Estimates from a network trained on simulations for known or invented materials (not calculations):

With ML-r2SCAN, we obtain for a-SiO2/(Nd,Sn)O_x/a-HfO2 (Nd:Sn = 75:25 in the interlayer) (remark: a learned potential made the glass; this method failed a lab check; the HfO2 is largely crystalline) a ΔV_th of -0.462 V.